To the reader: each result here is what a machine-learned model estimates the named functional would give, not a calculation or measurement. Some random noise has been added.

The entry for C on a host lattice site at the junction of ZrGe2 and SiGe(110) (remark: an idealized interface) records the surrogate r2SCAN segregation energy (dopant energy at the best interface site minus that inside the semiconductor) as -0.1 eV.
With surrogate HSE06, the binding energy (separated minus paired, all defects neutral) for the first-neighbour pair formed by Au on the Si sublattice and a single Nb interstitial in silicon is 2.22 eV.
[surrogate HSE06] The neutral complex binding energy for interstitial Mo next to Se on the P sublattice in InP is -0.68 eV.
Surrogate HSE06 predicts the defect binding energy (pair and separate parts all uncharged, positive means bound) for a defect pair in SiGe with the Cu-on-Ge substitution next to one Zn atom in an interstitial position to be 2.0 eV.
With surrogate r2SCAN+rVV10, the relaxed interfacial work of separation for the Pd(111)/Pt-ended PtCoO2(0001) (delafossite structure) stack with 6.3e14 O atoms per square centimetre between the layers (remark: this method has passed no lab check, and failed one on pairs that react) is 3.48 J/m2.
We report the surrogate r2SCAN segregation energy for Al on a host lattice site at the plane of contact between Sn and Ge(001) (remark: an idealized interface) as -0.6 eV.
With surrogate HSE06, the neutral-pair binding energy (positive when the pair is more stable than its separate neutral parts) for Zn on the Ga sublattice with a single Te atom replacing As as its nearest neighbour in GaAs (F-43m) is 1.7 eV.
Next is an extra Hf atom between lattice sites attached to the N3V cluster in silicon, where surrogate HSE06 puts the attachment energy (one extra neutral interstitial joining a neutral cluster, positive if bound) at about 2.3 eV.
System: the Sn-on-Si substitution at the Si(111) face beneath a layer of Yb3Ge5 (remark: an idealized interface); functional: surrogate r2SCAN; dopant segregation energy (positive if the dopant prefers the semiconductor interior to every interface site): about -0.3 eV.
For one Mg atom in place of a host Si atom at the interface of amorphous Sc0.8Y0.2O1.5 on Si(001) (remark: an idealized interface; a learned potential made the glass), the energy of segregation (dopant at the optimal interface site minus dopant in the semiconductor) at the surrogate r2SCAN level of theory is about -1.1 eV.
Note on the P-on-O substitution next to the B interstitial in wurtzite BeO: defect-pair binding energy (all species neutral, positive for attraction) with surrogate HSE06 is about 6.9 eV.
Density functional theory with surrogate HSE06 puts the neutral-pair binding energy (positive when the pair is more stable than its separate neutral parts) for the 1NN complex of the Ti-on-La substitution with an interstitial F atom in rhombohedral LaAlO3 at 6.8 eV.
The short answer is that the surrogate r2SCAN relaxed interfacial work of separation for delafossite-type PtCoO2(01-12) coated with CuPd(110), with 3.9e14 atoms/cm² of C at the boundary (remark: not checked against measurements) is about 1.71 J/m².
According to surrogate HSE06, the attachment energy (one extra neutral interstitial joining a neutral cluster, positive if bound) for an interstitial O atom added to a vacancy whose nearest neighbours include two Sb in germanium equals 1.2 eV.
According to surrogate r2SCAN, the interfacial segregation energy (energy at the preferred interface site, taking the semiconductor interior as zero) for interstitial Zr in the interfacial region of Sc3Si5/Ge(001) (remark: an idealized interface) equals -2.13 eV.
The surrogate HSE06 value of the binding energy for the nearest-neighbour configuration of a single Pd interstitial and La substituting for Ga in GaN (remark: all defects neutral) is 0.7 eV.
Turning to germanium containing the Mo_i defect attached to the vacancy-dopant cluster Ga4V, the surrogate HSE06 interstitial detachment energy (cost of moving the added interstitial far from the cluster, all species neutral) amounts to 2.2 eV.
Checked the surrogate HSE06 association energy (energy released on pairing, with all species neutral) for a defect pair in silicon with a single Mn interstitial next to Na at a site normally held by Si and got 2.6 eV.
